Rough figures, taken from calculations and perturbed at random

formula	space group	system	method	result
3C-SiC	F-43m	B on Si's site next to P on Si's site	approximate HSE06	complex binding energy, B_Si(-1) + P_Si(+1) → B_Si–P_Si(0) 0.44 eV
β-Ga2O3	-	single Ca atom replacing Ga next to the F_O substitutional defect	approximate HSE06	binding energy (positive if they attract) (between neutral defects) 4.8 eV